Properties predicted by machine learning (not simulated directly).

[ML-r²SCAN+U] Hg4Co3RhO8 in R-3m: bulk modulus = 154 GPa
[ML-r2SCAN] KTa₃O₈ in P-42₁m, No. 113: electronic permittivity = 4.40